Neural-network predictions:

| Crystal | Space group | Case | Functional | Remark | Result |
|---|---|---|---|---|---|
| Br2 Ge1 Mg2 Sr1(001) surface | No. 12 | - | ML-RPBE | - | CO adsorption energy (RPBE) -0.14 eV |
| Ge1 Mn1 Sb2 | No. 122 | temperature: 300 K | ML-r²SCAN+rVV10 | - | phonon thermal conductivity of the isotopically pure crystal 6.9 W/m-K |
| Ni7 V1 | No. 187 | - | ML-r²SCAN | - | predicted energy band gap 0.00 eV |
| Cr4 K1 Na3 O14 | No. 6 | - | ML-r²SCAN | - | low-frequency dielectric constant 6.36 |
| BaAg2O2 | I41/amd | - | ML-r²SCAN | - | effective mass of electrons 0.69 m₀ |
| amorphous Ta48Mg26B26 oxynitride with 34% N | - | - | ML-r²SCAN with HSE06's shift | a learned potential made the glass; this method failed a lab check | predicted Tauc bandgap Eg 3.65 eV |
| Ba₀.₅Pb₀.₅Hf₀.₂₅Ge₀.₇₅O₃/SrTiO₃ interface, strained to AgNbO₃ (001) | - | - | an ML model of a dielectric-dependent hybrid + spin-orbit coupling | this method failed a lab check | band offset CBM(SrTiO₃) − CBM(Ba₀.₅Pb₀.₅Hf₀.₂₅Ge₀.₇₅O₃) -0.18 eV |
| film of VPt₂ on Ga₂AsP(001) | - | - | ML-r²SCAN with HSE06 band edges | this method failed a lab check | n-type Schottky barrier height 1.07 eV |